Task: estimate the ML-r2SCAN meta-GGA result for Sc₂Ru₃Si (R-3m).
Answer: hydrostatic bulk modulus 180 GPa

Q: What does ML-r2SCAN meta-GGA give for Ca₂Ag₂Ga₃ (C2/m)?
A: The elastic constant (C13) is 37 GPa.

Q: What does ML-r2SCAN meta-GGA give for U₂ZnC (P6₃/mmc)?
A: The elastic constant (C44) is 42.2 GPa.

Task: estimate the ML-r2SCAN+rVV10 result for FrKPu₂Si₂S₆ (P2₁/m).
Answer: hole density of states mass 7.7 m_e

Task: estimate the ML-r2SCAN+rVV10 shifted to the HSE06 gap result for CsLaS₂ (R-3m).
Answer: refractive index at 589 nm (along c) 2.18

Q: What does ML-r2SCAN meta-GGA give for Mg₂ZrIn (P4/mmm)?
A: The reflectance (dip in reflectance) is 42.1 %.

Task: estimate the ML-r2SCAN meta-GGA result for Mg₅RuAs₄ (P4/mmm).
Answer: permittivity at 633 nm (ε2) 6.5

Task: estimate the ML-r2SCAN meta-GGA result for ScAsSe (Pca2₁) (at 300 K).
Answer: four phonon percent of heat carrying phonons scattering 6.4